Estimates from a network trained on simulations for materials that may not exist

Q: What does ML-DFT-r2SCAN give for Fe8Bi (I4/mmm)?
A: The square root of the mean-square Fermi velocity is 4.16 ×10⁵ m/s.

Q: What does ML-r²SCAN with spin–orbit coupling give for potassium metaphosphate (KPO3) (Pbcn)?
A: The conduction band spin-splitting energy is 0.0 meV.

Q: What does ML-DFT-r2SCAN give for pyrochlore-type Pd2In2O7 (300 K)?
A: The ω at 90% κph accumulation is 163 cm-1.

Task: estimate the ML-r²SCAN+rVV10 result for amorphous Y38Si38Ir24 oxide (remark: a learned potential made the glass).
Answer: mean bond distance 2.068 Å

Q: What does ML-DFT-r2SCAN give for K3LiBe2H8 (I4/mcm)?
A: The electron DOS effective mass is 1.35 mₑ.

Task: estimate the ML-r²SCAN+rVV10 result for K2LiAlAs2 (Ibam) (300 K).
Answer: lattice heat diffusivity 2.18 mm²/s

Task: estimate the ML-r²SCAN+rVV10 result for KLiPuBr6 (P-31c).
Answer: electron DOS effective mass 15.4 mₑ

Q: What does ML-DFT-r2SCAN give for Li8Ca3Cu2Ge3S16 (P1)?
A: The predicted Eg (direct) is 0.60 eV.

Task: estimate the ML-DFT-r2SCAN result for Au6In2Bi (P-3m1).
Answer: imaginary part of the interband dielectric function at 0.5 eV 100

Q: What does ML-DFT-r2SCAN give for Cu3AuTiTe4 (P-43m)?
A: The bulk modulus under hydrostatic loading is 49 GPa.

Q: What does ML-DFT-r2SCAN give for BaSbAgGa2 (Imm2)?
A: The density of states at the Fermi level is 0.219 per eV per atom.

Task: estimate the ML-r²SCAN shifted to the HSE06 gap result for AlSn3B3ClO7F3 (P-1).
Answer: absorption threshold for vertical transitions at α = 10 μm⁻¹ 4.76 eV

Task: estimate the ML-DFT-r2SCAN result for Si2CoAuAl4 (C2).
Answer: mass density 5.47 g cm⁻³

Task: estimate the ML-r²SCAN+rVV10 with HSE06 band edges result for O on S's site in ZrAs2S6 (Pn-3m) (remark: further charges may be stable).
Answer: (+/0) thermodynamic transition level below the conduction band edge 1.61 eV

Q: What does ML-r²SCAN+rVV10 give for BaBBiS4 (Pnma) (at 300 K)?
A: The ω at 90% κph accumulation is 115 cm-1.

Q: What does ML-r²SCAN+rVV10 with HSE06 band edges give for KF(100) with a BiGaO3(010) overlayer?
A: The CBO (BiGaO3 relative to KF) is -2.61 eV.